Q: What does ML-r2SCAN meta-GGA give for a Cu₃Se₂/3C-SiC(110) Schottky junction?
A: The interface energy per unit area is 1.81 J/m².

Q: What does ML-r2SCAN meta-GGA give for a WN/AlN(0001̄) Schottky junction?
A: The interface energy per unit area is -0.14 J/m².

Q: What does ML-r2SCAN meta-GGA give for a HfRh₃/GaP(100) Schottky junction?
A: The interface energy per unit area is 0.02 J/m².

Q: What does ML-r2SCAN meta-GGA give for NbAu2 on BP(110)?
A: The interface energy per unit area is 1.85 J/m².